Formula & Symmetry & Method & Shear modulus [GPa] \\
\hline
CsTlFeCrVO5(SiO4) & C2/m & ML-r²SCAN+U & 24.6 \\
tetragonal Sc2ZnCu2Pd9Pt4 & I4/m & ML-r²SCAN & 58 \\
tetragonal TiMnMo3Ir & P4/mmm & ML-r²SCAN & 97 \\
orthorhombic Gd2Zr7Al4Si3Ir2 & Cmcm & ML-r²SCAN & 74 \\
monoclinic La2NiAg & P2_1/m & ML-r²SCAN & 11.7 \\
monoclinic Y4Pt3Ag & Cm & ML-r²SCAN & 30.2 \\
monoclinic RbNaLi6Si2O8 & C2/m & ML-r²SCAN & 43.4 \\
monoclinic C8H12Cl2N6O4 & C2/c & ML-r²SCAN+rVV10 & 7.2 \\
tetragonal BeAl2Te4 & I-4 & ML-r²SCAN & 25.3 \\
AcGaOS2 & Pbcm & ML-r²SCAN & 39.8 \\
Zr2AgB3 & P-3m1 & ML-r²SCAN & 93 \\
Fe(ClO4)2 & R-3 & ML-r²SCAN & 15.8 \\
tetragonal ZrSn3 & I4/mmm & ML-r²SCAN+rVV10 & 39.6 \\
ErMoO4Cl & C2/m & ML-r²SCAN+rVV10 & 24.4 \\
triclinic Cs5K10Bi2Sb3Te4P3 & P1 & ML-r²SCAN+rVV10 & 7.0 \\
orthorhombic NbVRh & Imma & ML-r²SCAN & 91 \\
monoclinic La2BN3 & C2/m & ML-r²SCAN & 55 \\
orthorhombic ScNi2InO7 & Pnma & ML-r²SCAN+U & 109 \\
rhombohedral AsP2C3NF8 & R-3 & ML-r²SCAN & 5.6 \\
orthorhombic Be7Pd4Pt4Au & Cmc2_1 & ML-r²SCAN & 81 \\
Li2Sc(HPO4)(PO4) & P21 & ML-r²SCAN & 43.4 \\
monoclinic SnSiS3 & P2_1/c & ML-r²SCAN+rVV10 & 14.3 \\
tetragonal Ti4SiN2 & P4/mmm & ML-r²SCAN & 89 \\
orthorhombic Pr3CuSi3 & Imm2 & ML-r²SCAN+rVV10 & 50 \\
orthorhombic La11Au4Cu9 & Cmmm & ML-r²SCAN & 17.4 \\
trigonal Ti2Cu4Bi9O23 & P3m1 & ML-r²SCAN+U & 43.1 \\
Ba4Ta2O9 & R-3c & ML-r²SCAN & 35.3 \\
YV2Mg12Si & P21/m & ML-r²SCAN & 27.8 \\
monoclinic Ba2SrSn3Pd3 & C2 & ML-r²SCAN+rVV10 & 19.7 \\
Y3Ir4Tl2 & Fm-3m & ML-r²SCAN & 41.5 \\
monoclinic Ir2MoGa3 & P2/m & ML-r²SCAN & 89 \\
orthorhombic La10Y6GeRu3 & Cmmm & ML-r²SCAN & 19.1 \\